Estimates, from a fitted model

ML-estimated elastic constant c11 of Sm₃Co₄Ge₁₃ at 300 K: 169 GPa

ML-estimated elastic constant c11 of LaMg₂NbO₆ at 300 K: 206 GPa